Surrogate-model predictions

{"formula": "Mg (0001) coating on KCl (110) (rock salt type)", "xc": "ML-predicted r2SCAN+rVV10", "remark": "this method failed a lab check: a work of adhesion's change between two substrates", "work of separation [J/m²]": 0.29}
{"formula": "Sc₃InN (100) (Pm3̄m)/HfN (100) (Fm3̄m) junction", "xc": "ML-predicted r2SCAN+rVV10", "work of separation [J/m²]": 3.84}
{"formula": "P42/mnm MgSb2O6(100) on Pn-3m SiC2N4(100)", "xc": "ML-predicted r2SCAN+rVV10", "work of separation [J/m²]": 1.14}
{"formula": "Pd₇Se₄ (010) (P2₁2₁2)/Nb₅N₆ (101̄2) (P6₃/mcm) junction", "xc": "ML-predicted r2SCAN+rVV10", "work of separation [J/m²]": 2.19}